Properties predicted by machine learning for real and hypothetical materials (not first-principles results)

Zr₃GeO₈(001)/PbS(110) heterojunction; ML-r²SCAN+rVV10 with HSE06 band edges; CBO (Zr₃GeO₈ relative to PbS) 1.88 eV
Pbcm TlF(100) on R3m InSe(0001); ML-r²SCAN+rVV10 with HSE06 band edges; CBO (TlF relative to InSe) 1.98 eV
Pm-3m Ca3BiN(110) on Fm-3m BaO(100); ML-r²SCAN+rVV10 with HSE06 band edges; CBO (Ca₃BiN relative to BaO) 0.71 eV
ZnTe(110)/GaAs(100) heterojunction; ML-r²SCAN+rVV10 with HSE06 band edges; CBO (ZnTe relative to GaAs) 0.55 eV
NdGaO₃(110)/InTaO₄(010) heterojunction; ML-r²SCAN+rVV10 with HSE06 band edges (remark: 4f levels left out); CBO (NdGaO₃ relative to InTaO₄) 0.50 eV
R-3m RbErS2(10-14) on P-4m2 HgCdTe2(100) [zincblende (110)], fit 2; ML-r²SCAN+rVV10 with HSE06 band edges (remark: 4f levels left out); CBO (RbErS₂ relative to HgCdTe₂) 1.78 eV
Na₂HgO₂(001)/BaSnO₃(100) heterojunction; ML-r²SCAN+rVV10 with HSE06 band edges; CBO (Na₂HgO₂ relative to BaSnO₃) 0.11 eV
PbTi₃O₇(001)/CaZn₂P₂(0001) heterojunction; ML-r²SCAN+rVV10 with HSE06 band edges; CBO (PbTi₃O₇ relative to CaZn₂P₂) -0.53 eV
ZnSiAs₂(100)/NiSi₃P₄(101) heterojunction; ML-r²SCAN+rVV10 with HSE06 band edges; CBO (ZnSiAs₂ relative to NiSi₃P₄) 0.55 eV
CuPN₂(101)/Tl₂PtCl₆(100) heterojunction; ML-r²SCAN+rVV10 with HSE06 band edges; CBO (CuPN₂ relative to Tl₂PtCl₆) 1.66 eV
P42/nmc Zn3P2(001) on I4/m Ba2CaWO6(112); ML-r²SCAN+rVV10 with HSE06 band edges; CBO (Zn₃P₂ relative to Ba₂CaWO₆) 0.50 eV
GdGaO₃(001)/Ba₃P₂O₈(0001) heterojunction; ML-r²SCAN+rVV10 with HSE06 band edges (remark: 4f levels left out); CBO (GdGaO₃ relative to Ba₃P₂O₈) -1.16 eV